Surrogate-model predictions

According to estimated r2SCAN+rVV10, the scandium digermanide (021)/InGaP2(100) [zincblende (110)] interface (remark: this method failed a lab check: work of separation) has a work of separation of 1.5 J/m².
According to estimated r2SCAN+rVV10, Fm-3m Pd(100) on P6/mmm HfB2(0001) has a work of separation of 6.1 J/m².
At the estimated r2SCAN+rVV10 level, P63/mmc La(0001) on Pm-3m PrHg(110) shows a work of separation of 1.8 J/m².
At the estimated r2SCAN+rVV10 level, the LaCu2(0001)/vanadium monoboride (010) interface shows a work of separation of 3.9 J/m².